Surrogate-model predictions

- Fm-3m LaH2(110) on P63/mmc InSe(0001): ML-r2SCAN+rVV10 (remark: this method failed a lab check: work of separation) work of separation 1.1 J/m^2
- Nb6C5(021) grown on YB6(110): ML-r2SCAN+rVV10 work of separation 3.3 J/m^2
- Ru(0001) grown on Ga2AsP(001) [zincblende (100)]: ML-r2SCAN+rVV10 (remark: this method failed a lab check: work of separation) work of separation 2.7 J/m^2
- Rh(110) grown on orthorhombic CaSnO3(010): ML-r2SCAN+rVV10 (remark: this method failed a lab check: work of separation) work of separation 2.2 J/m^2
- I-42m Cu2ZnSiTe4(110) on P-4m2 AlInAs2(100) [zincblende (110)]: ML-r2SCAN+rVV10 work of separation 0.8 J/m^2
- HgF2(110) grown on orthorhombic perovskite BaTiO3(010): ML-r2SCAN+rVV10 work of separation 2.2 J/m^2
- Ni(100) grown on LuNiSb(100): ML-r2SCAN+rVV10 (remark: this method failed a lab check: work of separation) work of separation 2.8 J/m^2
- Ti(0001) grown on KTbS2(10-14): ML-r2SCAN+rVV10 (remark: this method failed a lab check: work of separation) work of separation 2 J/m^2
- I41md NbP(001) on Cmc21 Ca3Ti2O7(100): ML-r2SCAN+rVV10 (remark: this method failed a lab check: work of separation) work of separation 1.5 J/m^2
- Fm-3m ZrC(100) on Fm-3m Ni(100): ML-r2SCAN+rVV10 work of separation 3.1 J/m^2
- YB2(10-10) grown on BaMg2Bi2(0001): ML-r2SCAN+rVV10 (remark: this method failed a lab check: work of separation) work of separation 2.1 J/m^2
- PtIn2(111) grown on HfB12(111): ML-r2SCAN+rVV10 work of separation 2.1 J/m^2